{"compound": "calcium titanium sulfide", "space_group": "No. 62", "method": "ML-r2SCAN+U", "stiffness matrix element C12 [GPa]": 49}
{"compound": "Sc3GeC2", "space_group": "No. 194", "method": "ML-r²SCAN", "stiffness matrix element C12 [GPa]": 72}